Surrogate-model predictions

crystal & theory & remark & result \\
\hline
orthorhombic SrNbO$_3$ (100)/tetragonal K$_2$HgO$_2$ (001) junction & ML-estimated r2SCAN+rVV10 & this method failed a lab check: work of separation & work of separation (WoS) 0.6 J/m² \\
hexagonal InGaO$_3$ (11-20)/tetragonal Pb$_2$ZrTiO$_6$ (110) [perovskite (100)] junction & ML-estimated r2SCAN+rVV10 & - & work of separation (WoS) 2 J/m² \\
tetragonal BaAu$_2$O$_4$ (110)/trigonal CaI$_2$ (0001) junction & ML-estimated r2SCAN+rVV10 & - & work of separation (WoS) 0.2 J/m² \\
cubic Pt (111)/hexagonal WC (10-11) junction & ML-estimated r2SCAN+rVV10 & - & work of separation (WoS) 4.8 J/m² \\
film of K (110) on ZrO2-terminated BaZrO$_3$ (001) & ML-estimated r2SCAN+rVV10 & this method failed a lab check: a work of adhesion's change between two substrates & interfacial cleavage energy 0.6 J/m² \\
Fm-3m Al(111) on Cmcm HfGe2(001) & ML-estimated r2SCAN+rVV10 & - & work of separation (WoS) 1.9 J/m² \\
film of Cr (110) on OsO$_2$ (110) & ML-estimated r2SCAN+rVV10 & this method has passed no lab check, and failed one on pairs that react & interfacial cleavage energy 4 J/m² \\
cubic Au (110)/hexagonal WC (11-20) junction & ML-estimated r2SCAN+rVV10 & - & work of separation (WoS) 3 J/m² \\
tetragonal WB (001)/hexagonal MoP (10-11) junction & ML-estimated r2SCAN+rVV10 & - & work of separation (WoS) 3.9 J/m² \\
hexagonal Ti$_2$GaC (10-10)/tetragonal TaP (101) junction & ML-estimated r2SCAN+rVV10 & - & work of separation (WoS) 2.3 J/m² \\
Pm-3m Cu3Au(100) on P4/mmm MnGa(001) & ML-estimated r2SCAN+rVV10 & - & work of separation (WoS) 3.3 J/m² \\
rhombohedral NiS (02-21)/orthorhombic Ca$_3$GeO (121) junction & ML-estimated r2SCAN+rVV10 & this method failed a lab check: work of separation & work of separation (WoS) 1.8 J/m² \\